These calculated values have been blurred a little, so none is exact

At the approximate DFT-HSE06 level, Sn_Hf-Li_i in monoclinic hafnium(IV) oxide shows a binding energy for neutral pair from neutral constituents (positive = bound) of 0.96 eV.
According to approximate DFT-HSE06, F_O-Sn_Si in alpha-quartz silicon(IV) oxide has a binding energy for F_O[+] + Sn_Si[0] → (F_O-Sn_Si)[+] (positive = bound) of 0.24 eV.
According to approximate DFT-HSE06, Al_Ga-Sn_Ga in wurtzite gallium mononitride (space group P6_3mc) has a binding energy for Al_Ga[0] + Sn_Ga[+] → (Al_Ga-Sn_Ga)[+] (positive = bound) of 0.36 eV.